These calculated values have been blurred a little, so none is exact

Within approximate HSE06, the C_P-O_P complex in zinc-blende InP in F-43m is found to have an equilibrium binding energy at the conduction band's bottom of 0.07 eV.

Within approximate HSE06, a nearest-neighbor pair of an O atom occupying a C site and B at a C site in 4H-SiC is found to have an equilibrium binding energy at the valence band's top of 0.02 eV.

The first-neighbour pair formed by a single La atom replacing Hf and one La atom in place of a host Hf atom in o-HfO2 in Pca21 was studied in approximate HSE06 (remark: the host may rearrange around La_Hf–La_Hf(+2); the host may rearrange around La_Hf(+1)), where its energy lowering upon pairing, La_Hf(+1) + La_Hf(+1) → La_Hf–La_Hf(+2) equals 0.71 eV.

Within approximate HSE06, a single Ge atom replacing Al with substitutional Y on the Al site as its nearest neighbour in sapphire (Al2O3) is found to have a complex binding energy, Ge_Al(-1) + Y_Al(0) → Ge_Al–Y_Al(-1) of 0.66 eV.

Ca on La's site next to F on O's site in rhombohedral LaAlO3 was studied in approximate HSE06, where its fixed-charge binding energy for Ca_La(-1) + F_O(+1) → Ca_La–F_O(0) equals 0.47 eV.

The nearest-neighbour configuration of F at an interstitial site and W substituting for In in InGaZnO4 in P2/m (an ordered alloy) was studied in approximate HSE06 (remark: W_In(+3) may not be converged; F_i can rearrange into a lower defect), where its association energy for W_In(+3) + F_i(-1) → W_In–F_i(+2) equals 1.59 eV.

Substitutional C on the B site and the N_B substitutional defect on neighbouring sites in h-BN was studied in approximate HSE06 (remark: the host may rearrange around N_B(-1)), where its binding energy (positive if they attract) (C_B(0) + N_B(-1) → C_B–N_B(-1)) equals 1.57 eV.

Within approximate HSE06, the Ge_Si-S_O pair in α-quartz SiO2 in P3221 (remark: Ge_Si–S_O(+3) may not be converged; the host may rearrange around Ge_Si–S_O(+3); S_O(+2) may not be converged; the host may rearrange around S_O(+2)) is found to have a fixed-charge binding energy for Ge_Si(0) + S_O(+2) + h⁺ → Ge_Si–S_O(+3) of 1.1 eV.

Interstitial N next to substitutional Zr on the Al site in wurtzite AlN was studied in approximate HSE06, where its neutral-state association energy equals 3.44 eV.

Al on Ga's site next to C on N's site in wurtzite GaN was studied in approximate HSE06 (remark: the host may rearrange around C_N(+3)), where its binding energy (positive if they attract) (Fermi level at the valence band's top) equals -0.31 eV.

The nearest-neighbour configuration of the La-on-Zr substitution and one La atom in place of a host Zr atom in Hf0.5Zr0.5O2 in hafnia's polar orthorhombic form, with Hf and Zr in alternate (001) planes was studied in approximate HSE06 (remark: La_Zr–La_Zr(0) has rearranged away from the named sites; the host may rearrange around La_Zr–La_Zr(0)), where its binding energy (positive if they attract) (between neutral defects) equals 1 eV.

Within approximate HSE06, one F atom in place of a host O atom directly beside a single Zr atom replacing La in hexagonal La2O3 (remark: a level of F_O–Zr_La(-2) may be missing) is found to have a binding energy for E_F pinned at the conduction band's bottom of 0.4 eV.

Within approximate HSE06, carbon in place of one silicon atom next to a Mg_Si substitution in beta-Si3N4 in P63/m is found to have a binding energy (positive if they attract) (C_Si(0) + Mg_Si(-2) → C_Si–Mg_Si(-2)) of 0.43 eV.

Si replacing an As atom next to Si replacing an As atom in cubic BAs in F-43m was studied in approximate HSE06, where its binding energy (positive if they attract) (Si_As(-1) + Si_As(-1) + h⁺ → Si_As–Si_As(-1)) equals 0.51 eV.

Within approximate HSE06, Al on Zr's site next to Hf on Zr's site in monoclinic ZrO2 (remark: the host may rearrange around Al_Zr–Hf_Zr(+1); the host may rearrange around Al_Zr(+1)) is found to have a binding energy for Al_Zr(+1) + Hf_Zr(0) → Al_Zr–Hf_Zr(+1) of 0.12 eV.

A complex of zinc on the silicon site and a cobalt atom at an interstitial site in silicon was studied in approximate HSE06, where its binding energy (attraction positive) for Zn_Si(0) + Co_i(+1) → Zn_Si–Co_i(+1) equals 1.15 eV.

Fluorine in place of one oxygen atom paired with a fluorine atom occupying an oxygen site in rutile GeO2 was studied in approximate HSE06, where its binding energy (positive if they attract) (between neutral defects) equals -0.08 eV.

Within approximate HSE06, a nearest-neighbor pair of Sn in place of one Ge atom and N replacing a Ge atom in germanium is found to have a binding energy (positive if they attract) (N_Ge(+1) + Sn_Ge(0) → N_Ge–Sn_Ge(+1)) of 0.79 eV.

The 1NN complex of a vacancy left by a missing Si atom with a vacant O site in HfSiO4 in I41/amd was studied in approximate HSE06 (remark: the host may rearrange around v_O–v_Si(-4); v_O–v_Si(-4) may not be converged; v_O–v_Si can rearrange into a lower defect; v_Si(-4) may not be converged; v_Si can rearrange into a lower defect), where its binding energy (positive if they attract) (v_O(0) + v_Si(-4) → v_O–v_Si(-4)) equals -0.37 eV.

A vacant F site in the first coordination shell of the F monovacancy in fluorite CaF2 was studied in approximate HSE06, where its binding energy (positive if they attract) (v_F(0) + v_F(+1) → v_F–v_F(+1)) equals 0.14 eV.

H at an interstitial site in the first coordination shell of an extra H atom between lattice sites in anatase TiO2 was studied in approximate HSE06, where its binding energy at E_F = mid-gap equals -0.39 eV.

A C vacancy beside substitutional As on the C sublattice in C in Fd-3m was studied in approximate HSE06, where its binding energy (positive if they attract) (Fermi level at the conduction band's bottom) equals 10.35 eV.

Within approximate HSE06, a nearest-neighbor pair of phosphorus substituting for sulfur and a F_S substitution in 2H-MoS2 in P63/mmc is found to have a binding energy of the 0 complex of 0.48 eV.

Within approximate HSE06, the 1NN complex of B substituting for Ga with one Sn atom in place of a host Ga atom in zinc-blende GaAs in F-43m is found to have a Fermi-level-dependent binding energy at the conduction band's bottom of -0.07 eV.